SrAuGaSn2 (space group I-4m2) by ML-DFT (r2SCAN) => predicted energy gap 0.00 eV
I4/mmm La2O2Te(102) on Fm-3m Ac(100) by ML-r2SCAN+rVV10 (remark: this method failed a lab check) => work of separation W_sep 1.03 J/m^2
La-Fe-Ga-Al compound LaFe₂Ga₂Al (space group P4/mmm) by ML-DFT (r2SCAN) => formation enthalpy -0.33 eV atom⁻¹
RbO (001)/SrTiO₃ (110) heterostructure by ML-r2SCAN+rVV10 with HSE06 band edges => valence-band offset (film minus the substrate) 2.48 eV
As₂EuMo₂Se₈ (space group R-3) by ML-r2SCAN+U => formation enthalpy -0.65 eV atom⁻¹
Ba2MnPtO6 (space group P-3m1) by ML-r2SCAN+U => formation enthalpy -2.18 eV atom⁻¹
Cu(Li) alloy at 400 K by ML-DFT (r2SCAN) => grain boundary segregation free energy -0.28 eV
AuBe₁₀Ga₅S₂₀Tl₄ (space group I-4) by ML-DFT (r2SCAN) => formation enthalpy -0.89 eV atom⁻¹
LaScO₃/K₀.₅Na₀.₅NbO₃, pseudomorphic on Ba₀.₅Pb₀.₅TiO₃(001) by an ML model of a dielectric-dependent hybrid with spin–orbit coupling (remark: this method failed a lab check) => conduction-band offset (second layer minus the first layer) -3.20 eV
beryllium zinc sulfide BeZnS₂ (space group P-4m2), (112) surface, from the bulk band edges by ML-hybrid DFT (HSE06) => ionization potential 6.77 eV
Ca₂O₄Si (space group P-1), (010) surface by an ML model of the study of adsorption in HSE06+D4 (starting from r2SCAN's structures) => energy change on hydrogen adsorption using the HSE06 hybrid functional with Grimme's D4 dispersion 1.24 eV
actinium lanthanum platinum oxide Ac₇LaPt₈O₂₈ (space group Fd-3m) by ML-DFT (r2SCAN) => predicted energy gap 1.23 eV
InAs/amorphous Al₀.₇Si₀.₃N₁.₁ interface by ML-r2SCAN with hybrid band edges (remark: a learned potential made the glass; this method failed a lab check) => electron tunneling barrier 2.68 eV
CoNb₃O₂₄P₆ (space group P1) by ML-r2SCAN+U => effective mass (holes) 14.4 mₑ
CaRh2TeO6 (space group C2) by ML-r2SCAN+rVV10 => formation enthalpy -1.48 eV atom⁻¹
single-layer α-In₂Se₃ (tetrahedral In down) contacted by Ti₃C₂Cl₂ by ML-r2SCAN+rVV10 => unrelaxed work of adhesion 0.22 J/m^2
lanthanum rhodium arsenide LaRh₃As₂ (space group C2/m), (20-1) surface by ML-RPBE => CH₃ adsorption energy (RPBE) 0.65 eV
cadmium tin oxide Cd₂SnO₄ (space group Pnma), (100) surface by ML-DFT (r2SCAN) => ionization potential 6.09 eV
B₂O₆Ra₃ (space group C2/m) by ML-DFT (r2SCAN) => bulk modulus B 60 GPa
Al2CS (space group R-3m) by ML-r2SCAN+rVV10 => bulk modulus B 59 GPa
amorphous Ba83Mg17 oxide by ML-r2SCAN with HSE06's shift (remark: a learned potential made the glass; this method failed a lab check) => predicted Tauc gap 3.59 eV
amorphous In24As13Ga63 by ML-r2SCAN with HSE06's shift (remark: a learned potential made the glass; this method failed a lab check) => predicted Tauc gap 0.77 eV
Nb-doped hcp-Co at 550 K by ML-DFT (r2SCAN) => grain boundary segregation free energy -0.49 eV
K2PdPtO4 (space group Amm2) by ML-r2SCAN and HSE06 => ε∞ 3.97
amorphous Sb28Se54Ge18 by ML-r2SCAN+rVV10 (remark: a learned potential made the glass) => formation energy -0.17 eV atom⁻¹
amorphous Si52Mg34Al14 oxide by ML-r2SCAN with HSE06's shift (remark: a learned potential made the glass; this method failed a lab check) => predicted Tauc gap 6.04 eV
NaVCl4 (space group C2/c) by ML-r2SCAN+U+rVV10 => effective mass (holes) 6.2 mₑ
SrLa2Te4 (space group Pnma) by ML-r2SCAN+rVV10 => effective mass of electrons 0.55 mₑ
O₈SrTe₂U (space group C2/m) by ML-r2SCAN+rVV10 => effective mass (holes) 3.18 mₑ
Ac7Nb16Cr10N44 (space group Amm2), (010) surface by an ML model of the study of adsorption in HSE06 (starting from r2SCAN's structures) => HSE06-calculated hydrogen adsorption energy ΔE_H -1.01 eV
CsMg₄SbTe₃ (space group P-3m1) by ML-r2SCAN and r2SCAN+rVV10 => ε∞ 5.66
Ag₂GeMgO₄ (space group C2/m) by ML-DFT (r2SCAN) => predicted energy gap 1.18 eV